compound & symmetry & method & room-temperature resistivity [uOhm cm] \\
\hline
Sc3Sb2PPd3 & Pnma & ML-DFT-r2SCAN & 76 \\
intermetallic Ni2VPb & Pmma & ML-PBEsol + SOC & 46.2 \\
Sc4SiTe3 & P63/mmc & ML-DFT-r2SCAN & 41.1 \\
TiGa2Ge & I4/mmm & ML-DFT-r2SCAN & 24.8 \\
intermetallic Mg3NiRh4 & Fm-3m & ML-DFT-r2SCAN & 8.3 \\
yttrium nickel arsenide Y2Ni5As5 & Pmmm & ML-DFT-r2SCAN & 47 \\
La8Y8Zn5In5N6 & P-4m2 & ML-DFT-r2SCAN & 92 \\
Al2ScO3 & P-3m1 & ML-DFT-r2SCAN & 23.7 \\